Estimates, from a fitted model

Each compound, then its ML-estimated volume per atom [Å^3]
Au$_2$B$_2$U 14.8
FK$_5$NaO$_{11}$U 16.6
F$_{20}$I$_9$RaSb$_3$ 24
N2SeTh2 20
F$_6$Li$_2$U 11.8
NOPu 13.3
B$_5$FNiO$_{11}$U 10.2
HoSTh 25